{"formula": "La₁₄Pu₇Pa₇Ge₅Te₃₁", "sg": "#63", "xc": "ML-r2SCAN+rVV10", "interband ε2 (3 eV)": 8}
{"formula": "La2Pd3Ga4Sn", "sg": "P-4m2", "xc": "ML-r2SCAN meta-GGA", "interband ε2 (3 eV)": 10}
{"formula": "LaCo2Ga", "sg": "R-3m", "xc": "ML-r2SCAN meta-GGA", "interband ε2 (3 eV)": 11}
{"formula": "Ta₂CrP", "sg": "#11", "xc": "ML-r2SCAN meta-GGA", "interband ε2 (3 eV)": 19}
{"formula": "Fe₂AlPt₆", "sg": "#12", "xc": "ML-r2SCAN meta-GGA", "interband ε2 (3 eV)": 15}
{"formula": "Y₃HfCo₈", "sg": "#160", "xc": "ML-r2SCAN meta-GGA", "interband ε2 (3 eV)": 16}
{"formula": "Ti5Mg4", "sg": "P63/mcm", "xc": "ML-r2SCAN meta-GGA", "interband ε2 (3 eV)": 12}
{"formula": "MgZnPtSn", "sg": "#47", "xc": "ML-r2SCAN meta-GGA", "interband ε2 (3 eV)": 11}
{"formula": "Ba₂FeCu₅Pt₈", "sg": "#187", "xc": "ML-r2SCAN meta-GGA", "interband ε2 (3 eV)": 13}
{"formula": "Mg3In", "sg": "Immm", "xc": "ML-r2SCAN meta-GGA", "interband ε2 (3 eV)": 5.0}
{"formula": "Zr₂CrPd", "sg": "#123", "xc": "ML-r2SCAN meta-GGA", "interband ε2 (3 eV)": 15}
{"formula": "SrPdSbGe₂", "sg": "#119", "xc": "ML-r2SCAN meta-GGA", "interband ε2 (3 eV)": 13}
{"formula": "BaMgRuAu", "sg": "#123", "xc": "ML-r2SCAN meta-GGA", "interband ε2 (3 eV)": 10}
{"formula": "Sm5Ni2Te2", "sg": "Cmcm", "xc": "ML-r2SCAN meta-GGA", "interband ε2 (3 eV)": 10}
{"formula": "YHfPt₆", "sg": "#123", "xc": "ML-r2SCAN meta-GGA", "interband ε2 (3 eV)": 24}
{"formula": "Ca₅Pd₄Si₆", "sg": "#71", "xc": "ML-r2SCAN meta-GGA", "interband ε2 (3 eV)": 9}
{"formula": "LaScTaO₆", "sg": "#102", "xc": "ML-r2SCAN meta-GGA", "interband ε2 (3 eV)": 0.30}
{"formula": "LaYPt₄Sn₄", "sg": "#99", "xc": "ML-r2SCAN meta-GGA", "interband ε2 (3 eV)": 10}
{"formula": "MgPd₂Au", "sg": "#139", "xc": "ML-r2SCAN meta-GGA", "interband ε2 (3 eV)": 10}
{"formula": "BaScMgAg₂", "sg": "#119", "xc": "ML-r2SCAN meta-GGA", "interband ε2 (3 eV)": 6.5}
{"formula": "YSc2CuAl3Fe2", "sg": "Amm2", "xc": "ML-r2SCAN meta-GGA", "interband ε2 (3 eV)": 13}
{"formula": "SrMgPdSn2", "sg": "P-4m2", "xc": "ML-r2SCAN meta-GGA", "interband ε2 (3 eV)": 11}
{"formula": "HfTiSbAs", "sg": "#164", "xc": "ML-r2SCAN meta-GGA", "interband ε2 (3 eV)": 16}
{"formula": "SrCaAuHg", "sg": "#1", "xc": "ML-r2SCAN meta-GGA", "interband ε2 (3 eV)": 5.0}